Estimated by a model fitted to DFT

formula & functional & interfacial work of separation [J/m²] \\
\hline
Pm-3m SrMg(110) on Fm-3m Ag(110) & ML-r2SCAN+rVV10 & 1.88 \\